Surrogate-model predictions for known or invented materials (not calculations):

* potassium trivanadate (KV3O8) (#152): ML-HSE06 static dielectric constant ε0 11
* F4Li2Pd (#14): ML-r²SCAN static dielectric constant ε0 6.0
* praseodymium oxytelluride (Pr2O2Te) (#139): ML-r2SCANh static dielectric constant ε0 20
* C9GeSi8 (#44): ML-r²SCAN static dielectric constant ε0 10
* Cd2Ge3O8 (P4332): ML-r2SCAN0 static dielectric constant ε0 9
* CaLiP (#194): ML-r²SCAN static dielectric constant ε0 20
* ordered Ta0.5Nb0.5O2 (#109): ML-r2SCAN+U and HSE06 static dielectric constant ε0 30
* K2Nb3O11Ta (#1): ML-r²SCAN static dielectric constant ε0 47
* As6Ir5P6Si2 (#6): ML-r²SCAN static dielectric constant ε0 20
* Al8As8Ga7LuP8 (#1): ML-r²SCAN static dielectric constant ε0 11
* ferric vanadate (FeVO4) (#144): ML-r2SCAN+U and HSE06 static dielectric constant ε0 12
* gold(II) sulfate (AuSO4) (#15): ML-r2SCAN and HSE06 static dielectric constant ε0 5.3
* Sr4AlRuO8 (Cmmm): ML-r2SCAN and HSE06 static dielectric constant ε0 17
* ordered AgGaTe0.5S1.5 (#5): ML-r²SCAN static dielectric constant ε0 10
* Cd6Ge3I26Ir2 (#44): ML-r2SCAN and r2SCAN+rVV10 static dielectric constant ε0 10
* Mn3O4Sr (#62): ML-r2SCAN+U, with HSE06's ε∞ static dielectric constant ε0 14